compound; symmetry; system; functional; remark; result
Pnma Cd2GeAs4(100) on P-3m1 SrZn2P2(0001); -; -; ML-r2SCAN+rVV10 with HSE06 band edges; -; valence offset (film less substrate) 0.08 eV
a-Bi21.8Nb10.6Ti2.8O64.8; -; -; ML-r2SCAN+rVV10; a learned potential made the glass; formation energy -2.08 eV/atom
P-6m2 ZrTe(11-20) on F-43m CdS(100); -; -; ML-r2SCAN+rVV10 with HSE06 band edges; this method failed a lab check; electron barrier 0.22 eV
Fe(110) contact to 1L-GaS; -; -; ML-r2SCAN+rVV10 with HSE06 band edges; this method failed a lab check; electron barrier 0.74 eV
rhombohedral ordered Cs1.75Na0.25CdGe4; R3m; -; ML-DFT (r2SCAN); -; hole mass 1.38 m_e
triclinic LiLuSe2; P-1; -; ML-r2SCAN+rVV10; -; estimated band gap 2.06 eV
tetragonal CsSH; I4/m; -; ML-r2SCAN+rVV10; -; shear modulus 9.6 GPa
rhombohedral Ba3V2O8; R-3m; -; ML-DFT (r2SCAN); without LO-TO splitting; highest zone-center phonon 882 cm⁻¹
Cs8Zn3MgTi4O16; C2; -; ML-DFT (r2SCAN); -; bulk modulus 41.5 GPa
film of AuIn2 on 3C-SiC(110); -; -; ML-DFT (r2SCAN); -; interface energy 2.27 J/m²
Hg0.3125Mg0.6875S/MgS0.25Se0.75 on Ge(110); -; -; ML-HSE06 with spin–orbit coupling; this method failed a lab check; hole barrier from the first layer into the second 0.03 eV
Co2MnSn(110) contact to As2Te3(100); -; -; ML-r2SCAN+rVV10 with HSE06 band edges; this method failed a lab check; electron barrier 0.23 eV
a-Ti24Si4.5Ge3.1Pb2.7O65.8; -; -; ML-r2SCAN+rVV10; a learned potential made the glass; density 4.15 g/cm³
LaAu4Sn6; I-42m; -; ML-DFT (r2SCAN); -; plasma frequency 3.36 eV
amorphous Si51Sr49 oxynitride with 30% N; -; -; ML-hybrid DFT (HSE06); a learned potential made the glass; estimated gap with tail states 3.77 eV
AuIn3Te5; R3; temperature: 300; ML-r2SCAN+rVV10; -; mean lattice thermal conductivity with one isotope of each element at 300 K by the Boltzmann equation in r2SCAN 0.35 W/(m K)
MgGeN2(010)/hexagonal MoTe2(0001); -; -; ML-r2SCAN+rVV10; this method failed a lab check; work of separation 0.40 J/m²
tetragonal Be2PbS4; I-42d; temperature: 300; ML-DFT (r2SCAN); -; mean lattice thermal conductivity with one isotope of each element at 300 K by the Boltzmann equation in r2SCAN 7.1 W/(m K)
tetragonal CsCu4Sb3; P4/mmm; -; ML-r2SCAN+rVV10; -; shear modulus 18.6 GPa
Cd0.1875Mg0.8125S0.5Te0.5–Cd0.375Zn0.625Se heterointerface (substrate: InP(110)); -; -; ML-HSE06 with spin–orbit coupling; this method failed a lab check; hole barrier from the first layer into the second 0.14 eV
monoclinic Sr3As14; P21/c; As vacancy; ML-r2SCAN+rVV10 with HSE06 band edges; further charges may be stable; transition level above valence band (0/-1) 0.98 eV
Ca2AsI(10-14)/CuGaSe2(110); -; -; ML-r2SCAN+rVV10; this method failed a lab check; work of separation 0.63 J/m²
orthorhombic Mg4CoLu10O20; Imm2; -; ML-r2SCAN+U; -; bulk modulus 153 GPa
tetragonal BaO; P4/nmm; substitutional Sb impurity at the O site; ML-hybrid DFT (HSE06); further charges may be stable; transition level above valence band (0/-1) 2.28 eV